Surrogate-model predictions

According to ML-estimated r²SCAN+rVV10, WC(10-11) on CdAs2(110) (remark: this method failed a lab check: work of separation) has a work of separation of 2.2 J/m².